ML-r2SCAN with HSE06 band edges predicts that AlGaN2 (10-10) with a vanadium dihydride overlayer (remark: this method failed a lab check) has an Ec − EF at the interface of 1.63 eV. ML-HSE06 gives Ba3CaMn3TiO12 (Pma2) a predicted energy band gap of 2.24 eV. ML-r²SCAN predicts that the (01-12) surface of Pd2Al (P-3m1) has a surface formation energy of 1.54 J/m². ML-r²SCAN gives In6Si4Se15 (P3) a formation enthalpy of -0.59 eV/atom. an ML model of the study of a defect (r2SCAN, against HSE06's band edges) gives a hydrogen interstitial defect (H_i) in O3 Sc2 (R-3c, #167) (remark: further charges may be stable) a defect formation energy E_f (EF at midgap, most favorable chemical potentials) of 1.13 eV. ML-r²SCAN predicts that Ca1 Mg3 Pd8 (R32, #155) has a formation enthalpy of -0.53 eV/atom. ML-HSE06 + SOC predicts that Zn0.9375Mg0.0625Te/Al0.375Ga0.625Sb on In0.75Ga0.25As(001) (remark: this method failed a lab check) has a conduction band offset (Al0.375Ga0.625Sb relative to Zn0.9375Mg0.0625Te) of -0.29 eV. ML-r²SCAN gives Hf3Rh5 on InAlP2(110) a specific interface energy γi of 0.57 J/m². ML-r²SCAN predicts that Ag1 Fe15 (Pm-3m, #221) has a predicted energy band gap of 0.00 eV. ML-r²SCAN predicts that B3 Fe4 Sb1 Se10 (10-1) (P2_1, #4) has an ionisation energy of 5.20 eV. ML-r²SCAN gives the (210) surface of BaY2Mg3 (P4/mmm) a surface formation energy of 0.79 J/m². ML-r2SCAN+rVV10 predicts that a film of hexagonal niobium disilicide (10-10) on palmierite-type barium orthovanadate (01-12) (remark: this method failed a lab check) has an ideal work of separation (W_sep) of 1.27 J/m². ML-r2SCAN+rVV10 predicts that the lithium chloride (001)–tin (100) interface (remark: this method failed a lab check) has a separation work of 0.25 J/m². ML-r²SCAN gives Ag1 Na3 S2 (121) (Ibam, #72) an ionisation energy of 3.84 eV. ML-r²SCAN predicts that Al9 Co5 Mn6 (160) (Amm2, #38) has a work function of 4.54 eV. an ML model of the study of adsorption in HSE06+D4 (starting from r2SCAN's structures) predicts that Fe2 Ir2 La1 V2 (11-20) (R3m, #160) has a HSE06-D4 Ead of H of -1.07 eV. ML-HSE06, on the structure from r2SCAN+U predicts that Co1 O16 P4 V2 (P-31m, #162) has an electronic dielectric constant of 4.29. ML-r2SCAN+rVV10 gives As2 K2 Si1 (Ibam, #72) a mh of 0.97 m_0. ML-r2SCAN+rVV10 with HSE06 band edges gives α-Cr2O3 (01-12) on a tetragonal Sr4As2O (101) substrate a valence band offset (Cr2O3 relative to Sr4As2O) of -2.31 eV. ML-r²SCAN predicts that the (110) surface of Be2GeN2 (Cmc21) has a surface formation energy of 1.36 J/m². ML-r2SCAN+rVV10 gives Ga1 Sb3 Sr3 (Pnma, #62) a Tr(κL)/3 of the isotopically pure material at 300 K (BTE, r2SCAN functional) of 1.49 W/(m·K). ML-r2SCAN+rVV10 gives a tantalum nitride (110) contact to single-layer hafnium diselenide a work per unit area to rigidly separate the interface of 1.58 J/m². ML-r2SCAN+U gives Ag2 Br24 Ge1 Mg6 Ni3 (001) (C2/m, #12) an ionisation energy of 6.62 eV. ML-r²SCAN gives La2 O8 Pb1 Si1 Zn1 (P6_4, #172) a static εr of 16.6.